Pbcn W2C(010) on Fd-3m ZnCr2O4(100) by ML-r2SCAN+rVV10 with HSE06 band edges (remark: this method failed a lab check) => electron Schottky barrier 2.1 eV
Ti3Ge (100) (I-4) on top of K2Se (110) (Fm-3m), fit 2 by ML-r2SCAN+rVV10 with HSE06 band edges (remark: this method failed a lab check) => electron Schottky barrier 0.2 eV
Pnma Ru2Si(010) on Cmc21 Si2N2O(110) by ML-r2SCAN+rVV10 with HSE06 band edges (remark: this method failed a lab check) => electron Schottky barrier 4.0 eV
Co (0001) (P6_3/mmc) on top of SrTiO3 (100) (Pm-3m) by ML-r2SCAN+rVV10 with HSE06 band edges (remark: this method failed a lab check) => electron Schottky barrier 0.4 eV
Ta2Ni (101) (I4/mcm) on top of HfSiO4 (100) (I4_1/amd) by ML-r2SCAN+rVV10 with HSE06 band edges (remark: this method failed a lab check) => electron Schottky barrier 2.3 eV
P63/mmc Pt2B(10-10) on P42/mnm TiO2(100) by ML-r2SCAN+rVV10 with HSE06 band edges (remark: this method failed a lab check) => electron Schottky barrier 0.6 eV
CoSi (110) (P2_13) on top of BaZnO2 (0001) (P3_121), fit 2 by ML-r2SCAN+rVV10 with HSE06 band edges (remark: this method failed a lab check) => electron Schottky barrier 1.1 eV
NiSi2 (110) (Fm-3m) on top of SrN6 (011) (Fddd) by ML-r2SCAN+rVV10 with HSE06 band edges (remark: this method failed a lab check) => electron Schottky barrier 2.0 eV
NiAl (110) (Pm-3m) on top of Y2O3 (110) (Ia-3) by ML-r2SCAN+rVV10 with HSE06 band edges (remark: this method failed a lab check) => electron Schottky barrier 1.8 eV
Pm-3m RuAl(100) on P63/m Si3N4(0001) by ML-r2SCAN+rVV10 with HSE06 band edges (remark: this method failed a lab check) => electron Schottky barrier 4.1 eV
Ta (100) (Im-3m) on top of InGaAs2 (100) (P-4m2) [zincblende (110)] by ML-r2SCAN+rVV10 with HSE06 band edges (remark: this method failed a lab check) => electron Schottky barrier 0.1 eV
Ni2B (211) (I4/mcm) on top of LaAlO3 (10-14) (R-3c) by ML-r2SCAN+rVV10 with HSE06 band edges (remark: this method failed a lab check) => electron Schottky barrier 1.6 eV
NdSe (100) (Fm-3m) on top of Ba4As2O (001) (I4/mmm), fit 3 by ML-r2SCAN+rVV10 with HSE06 band edges (remark: this method failed a lab check; 4f levels left out) => electron Schottky barrier -0.2 eV
Mo2N (001) (I4_1/amd) on top of HgCdO2 (11-1) (C2/m) by ML-r2SCAN+rVV10 with HSE06 band edges (remark: this method failed a lab check) => electron Schottky barrier 0.0 eV
Nb2C (100) (Pnma) on top of GeTe (100) (Fm-3m) by ML-r2SCAN+rVV10 with HSE06 band edges (remark: this method failed a lab check) => electron Schottky barrier 0.4 eV
CuAu3 (110) (Pm-3m) on top of CaO (100) (Fm-3m), fit 2 by ML-r2SCAN+rVV10 with HSE06 band edges (remark: this method failed a lab check) => electron Schottky barrier 2.7 eV
YPd3 (110) (Pm-3m) on top of Ge (100) (Fd-3m) by ML-r2SCAN+rVV10 with HSE06 band edges (remark: this method failed a lab check) => electron Schottky barrier 0.7 eV
Au (111) (Fm-3m) on top of LaOBr (001) (P4/nmm), fit 2 by ML-r2SCAN+rVV10 with HSE06 band edges (remark: this method failed a lab check) => electron Schottky barrier 2.0 eV
Zn (0001) (P6_3/mmc) on top of SrTiO3 (110) (Pm-3m) by ML-r2SCAN+rVV10 with HSE06 band edges (remark: this method failed a lab check) => electron Schottky barrier 0.2 eV
MnAs (10-10) (P6_3/mmc) on top of MgAs4 (100) (P4_12_12) by ML-r2SCAN+rVV10 with HSE06 band edges (remark: this method failed a lab check) => electron Schottky barrier 0.9 eV
HfRu (110) (Pm-3m) on top of MgPSe3 (0001) (R-3) by ML-r2SCAN+rVV10 with HSE06 band edges (remark: this method failed a lab check) => electron Schottky barrier 1.6 eV
Fm-3m TiN(100) on R-3m LaCuO2(01-12) by ML-r2SCAN+rVV10 with HSE06 band edges (remark: this method failed a lab check) => electron Schottky barrier 0.8 eV
Pm-3m YZn(100) on P-3m1 La2O2S(01-11) by ML-r2SCAN+rVV10 with HSE06 band edges (remark: this method failed a lab check) => electron Schottky barrier 0.7 eV
Pm-3m RuAl(111) on Pa-3 RuS2(100) by ML-r2SCAN+rVV10 with HSE06 band edges (remark: this method failed a lab check) => electron Schottky barrier 0.2 eV
TiN (100) (Fm-3m) on top of GeAsSe (001) (Pnna) by ML-r2SCAN+rVV10 with HSE06 band edges (remark: this method failed a lab check) => electron Schottky barrier 0.6 eV
TiSe2 (0001) (P-3m1) on top of CaO (100) (Fm-3m) by ML-r2SCAN+rVV10 with HSE06 band edges (remark: this method failed a lab check) => electron Schottky barrier 4.5 eV
I41md NbAs(103) on P42/mnm FeGa3(111) by ML-r2SCAN+rVV10 with HSE06 band edges (remark: this method failed a lab check) => electron Schottky barrier 0.3 eV
ThGe (100) (Fm-3m) on top of TaVO5 (100) (Pnma) by ML-r2SCAN+rVV10 with HSE06 band edges (remark: this method failed a lab check) => electron Schottky barrier 0.1 eV
YB6 (110) (Pm-3m) on top of LiF (100) (Fm-3m) by ML-r2SCAN+rVV10 with HSE06 band edges (remark: this method failed a lab check) => electron Schottky barrier 5.0 eV
PdSb2 (100) (Pa-3) on top of MgI2 (0001) (P-3m1) by ML-r2SCAN+rVV10 with HSE06 band edges (remark: this method failed a lab check) => electron Schottky barrier 1.9 eV
HoS (100) (Fm-3m) on top of BaSnO3 (100) (Pm-3m) by ML-r2SCAN+rVV10 with HSE06 band edges (remark: this method failed a lab check; 4f levels left out) => electron Schottky barrier -0.9 eV
IrO2 (101) (P4_2/mnm) on top of BeO (0001)A (P6_3mc) by ML-r2SCAN+rVV10 with HSE06 band edges (remark: this method failed a lab check) => electron Schottky barrier 5.6 eV